Inset: B1.83Fe0.17O3; ML-estimated bandgap = 3.5 eV.
We take the ML-estimated bandgap of KTi2SiBiO8 to be 3.67 electronvolts.
In0.54Ge0.46 has an ML-estimated band gap of 0.56 eV at room temperature.
Ca0.75Sr0.25S (space group Fm-3m, no. 225) is known to have a room-temperature ML-estimated band gap of 4.33 electron volts.
The ML-estimated band gap of Ti2Te5Se2S9 is 0.47 electron volts.
material=Ta2Cd3O9, property=ML-estimated fundamental band gap, value=3.4 eV
Short answer: ML-estimated bandgap of Cs2SnBr2.7Cl3.3 is 3.63 electron volts.
The ML-estimated band gap of NdSm10Sb3O12 is 1.10 eV (room temperature).
CsFe2S0.05Te2.95 features an ML-estimated band gap of 0.20 eV.
> what's the room-temperature ML-estimated fundamental band gap of Ca2TiO3F2?
3.69 electron volts
Recall: the ML-estimated bandgap of SrMnSeF is 3.7 eV.
Rb2HfCl6 (room temperature) — ML-estimated band gap: 5.2 eV